Predictions of a model fitted to DFT (not simulated directly)

crystal; symmetry; method; electronic density of states at the Fermi level N(E_F) [per eV per atom]
SrTi5NbV2Co; Amm2; ML-r²SCAN; 0.91